These calculated values have been blurred a little, so none is exact.

This section concerns N migration by the vacancy mechanism in WS2 (P63/mmc, bulk 2H, on S's site, paired with a vacancy of S, charge -1), whose (0 0 1) in-plane migration barrier in approximate r²SCAN is 3.0 eV.
The binding energy of the complex (> 0 is attractive) for C_Al′ + C_O′′ -> (C_Al–C_O)′′′ that approximate HSE assigns to C_Al-C_O in alpha-Al2O3 (R-3c) (remark: a level of C_Al–C_O may be missing) is 4.53 eV.
Property: binding energy of the complex (> 0 is attractive) for neutral defects; system: C on O's site next to F on O's site in alpha-quartz SiO2 (P3221) (remark: C_O–F_O(0) has rearranged away from the named sites; the host may rearrange around F_O(0)); approximate HSE value: 4.68 eV.
Approximate HSE | Si on As's site next to Si on As's site in zinc-blende GaAs (F-43m) | binding energy of the complex (> 0 is attractive) for neutral defects | 0.43 eV
If approximate r²SCAN (Ansatz, unrelaxed) is used for Se substituting for Si on the film side of the interface between Si and amorphous Ti0.50Si0.50 (sample 18, site 2, 4-fold coordinated by Si), the resulting electron Schottky barrier shift ΔφBn is -0.73 eV.
Turning to antimony occupying the arsenic site at the boundary between the In0.25Ga0.75As layer and the underlying GaAs(001) (1.56 x 10^14 cm^-2), the approximate HSE E(As site, bulk In0.25Ga0.75As) − E(main interface site) amounts to about 0.02 eV.
Note that the approximate HSE (+4/+5) CTL below the CBM for N_O-Si_Zr in monoclinic ZrO2 (P21/c) (remark: N_O–Si_Zr(+5) can rearrange into a lower defect; N_O–Si_Zr(+5) may not be converged; N_O–Si_Zr(+4) has rearranged away from the named sites) is 4.39 eV.
For C_Si-P_Ge in zincblende SiGe (modeled as an ordered alloy) (remark: C_Si–P_Ge(0) can rearrange into a lower defect; C_Si–P_Ge(-1) can rearrange into a lower defect), the (-1/0) CTL below the CBM expected from approximate HSE is 0.72 eV.
Result for a Σ17(410) grain boundary in Cu with C in hole 2 and C for its roomy atom and S for its tight atom, approximate LDA (Quantum ESPRESSO, on a learned potential's structure) level, E_seg per defect: -1.5 eV.
Based on approximate HSE, the interfacial segregation energy relative to bulk GaP for the lithium interstitial defect at the interface formed by GaP on the (001) face of silicon (1.69 x 10^14 cm^-2) is estimated at -0.37 eV.
Checked the approximate r²SCAN ΔE_seg (deepest site) for Al alloyed with Si (T = 650 K) and got about -0.27 eV.
Evaluating the barrier to long-range migration in three dimensions for Ta migration by the interstitial mechanism in GeO2 (P42/mnm, rutile, charge +5) (remark: r2SCAN's barrier changed by -0.85 eV from the smaller supercell to the larger, so it may not be converged in the cell's size; In r2SCAN a form with the displaced host atom further from the guest, or the host further rearranged, lies up to 0.8 eV below the lowest compact form) with approximate r²SCAN gives about 1.92 eV.
As for Cu alloyed with Pt (T = 500 K), the grain boundary segregation free energy with approximate r²SCAN comes out at -0.10 eV.
The predicted n-type SBH for the ScCu2Ga/6H-SiC(000-1) contact (remark: this method failed its lab check), using approximate r²SCAN with HSE06 band edges, is 0.61 eV.
Property: metastable (0/+1) CTL above the VBM; system: Ga_Zr-N_O in monoclinic ZrO2; approximate r²SCAN value: 1.5 eV.
Property: binding energy of the complex (> 0 is attractive) for p-type limit, EF = Ev; system: Si on Ga's site next to interstitial N in wurtzite GaN (P63mc); approximate HSE value: -1.2 eV.
Within approximate HSE, the binding energy of the complex (> 0 is attractive) for n-type limit, EF = Ec for F_O-Hf_Si in quartz (SiO2) (P3221) comes to about 0.71 eV.
Q: What is the approximate HSE (-1/+1) CTL below the CBM for F_O-Y_Al in α-Al2O3? A: 1.87 eV.
